La2Pt4ZnCu3 in P-4m2 by ML-r²SCAN → Im ε_inter at ħω = 0.75 eV 47.9